Machine-learning estimates, not calculations

We ran ML-estimated r2SCAN+rVV10 on α-Cr2O3 (0001) covered by L10 NbIr (101) (remark: this method failed a lab check: work of separation) and found that its work of separation W_sep is 3.03 J m-2.